Properties predicted by machine learning for possibly hypothetical materials (not calculations)

Q: What does ML-HSE06 give for selenium at the phosphorus position (SeP) in Li$_8$Mg$_4$Hg$_3$ZnP$_8$ [#81] (remark: further charges may be stable)?
A: The transition level above valence band (+1/0) is 1.7 eV.

Task: estimate the ML-DD-RSH-CAM result for an oxygen monovacancy (VO) in Li$_6$Y(BO$_3$)$_3$ [#14] (remark: further charges may be stable).
Answer: transition level above valence band (+1/0) 5.2 eV

Q: What does ML-r²SCAN with HSE06 band edges give for Ga on Ba's site in BaSr2O3 [P-3m1] (remark: further charges may be stable)?
A: The transition level above valence band (+1/0) is 3.3 eV.

Q: What does ML-r²SCAN+rVV10 with HSE06 band edges give for Er on Ca's site in CaYAgTe3 [P21/m] (remark: further charges may be stable; 4f levels left out)?
A: The transition level above valence band (+1/0) is 1.1 eV.

Task: estimate the ML-HSE06 result for I on Se's site in AlSe [C2/m] (remark: further charges may be stable).
Answer: transition level above valence band (+1/0) 1.8 eV

Task: estimate the ML-HSE06 result for an oxygen monovacancy (VO) in Sr$_2$MgWO$_6$ [#14] (remark: further charges may be stable).
Answer: transition level above valence band (+1/0) 4.1 eV

Q: What does ML-HSE06 give for an aluminum-on-arsenic antisite (AlAs) in LiAlAs$_2$ [#29] (remark: further charges may be stable)?
A: The transition level above valence band (+1/0) is 0.4 eV.

Q: What does ML-r²SCAN with HSE06 band edges give for chlorine at the oxygen position (ClO) in Li$_3$TaO$_4$ [#62] (remark: further charges may be stable)?
A: The transition level above valence band (+1/0) is 4.8 eV.

Q: What does ML-HSE06 give for interstitial F in SrYF5 [C2/c] (remark: further charges may be stable)?
A: The transition level above valence band (+1/0) is 0.7 eV.

Q: What does ML-r²SCAN+rVV10 with HSE06 band edges give for hydrogen in an interstitial position (H$_{\mathrm{i}}$) in MgHgSe$_2$ [#115] (remark: further charges may be stable)?
A: The transition level above valence band (+1/0) is 1.5 eV.

Task: estimate the ML-HSE06 result for Tl on Cd's site in CdSiAsP [Cc] (remark: further charges may be stable).
Answer: transition level above valence band (+1/0) 1.6 eV

Task: estimate the ML-DD-RSH-CAM result for a chromium-on-potassium antisite (CrK) in KInCr$_2$O$_8$ [#148] (remark: further charges may be stable).
Answer: transition level above valence band (+1/0) 4.2 eV

Q: What does ML-HSE06 give for magnesium at the copper position (MgCu) in KCu$_2$NbTe$_4$ [#40] (remark: further charges may be stable)?
A: The transition level above valence band (+1/0) is 1.0 eV.

Q: What does ML-HSE06 give for interstitial O in Ba5Ru2O10 [C2221] (remark: further charges may be stable)?
A: The transition level above valence band (+1/0) is 0.7 eV.

Task: estimate the ML-DD-RSH-CAM result for silicon at the gallium position (SiGa) in InGaO$_3$ [#148] (remark: further charges may be stable).
Answer: transition level above valence band (+1/0) 4.5 eV

Task: estimate the ML-r²SCAN+rVV10 with HSE06 band edges result for holmium at the cadmium position (HoCd) in Cd$_4$TeSe$_3$ [#215] (remark: further charges may be stable; 4f levels left out).
Answer: transition level above valence band (+1/0) 1.4 eV

Task: estimate the ML-HSE06 result for hydrogen in an interstitial position (H$_{\mathrm{i}}$) in BiRhS [#198] (remark: further charges may be stable).
Answer: transition level above valence band (+1/0) 0.9 eV

Task: estimate the ML-r²SCAN with HSE06 band edges result for Mg on Cu's site in BaCu2Se2 [Pnma] (remark: further charges may be stable).
Answer: transition level above valence band (+1/0) 1.7 eV

Task: estimate the ML-HSE06 result for interstitial H in YWN3 [C2/c] (remark: further charges may be stable).
Answer: transition level above valence band (+1/0) 2.7 eV

Task: estimate the ML-r²SCAN with HSE06 band edges result for an aluminum interstitial (Al$_{\mathrm{i}}$) in SrAl$_4$O$_7$ [#31] (remark: further charges may be stable).
Answer: transition level above valence band (+1/0) 6.0 eV

Task: estimate the ML-r²SCAN with HSE06 band edges result for lanthanum at the mercury position (LaHg) in AgCuHgSiS$_4$ [#82] (remark: further charges may be stable).
Answer: transition level above valence band (+1/0) 1.4 eV

Q: What does ML-HSE06 give for a beryllium monovacancy (VBe) in MgBeSn$_2$P$_4$ [#82] (remark: further charges may be stable)?
A: The transition level above valence band (+1/0) is 0.7 eV.

Q: What does ML-HSE06 give for a phosphorus-on-aluminum antisite (PAl) in Sr$_3$Al$_2$P$_4$ [#58] (remark: further charges may be stable)?
A: The transition level above valence band (+1/0) is 0.8 eV.

Q: What does ML-r²SCAN+rVV10 with HSE06 band edges give for an oxygen-on-copper antisite (O$_{\mathrm{Cu}}$) in Ta$_3$V$_2$CuO$_9$ [#142] (remark: further charges may be stable)?
A: The transition level above valence band (+1/0) is 0.5 eV.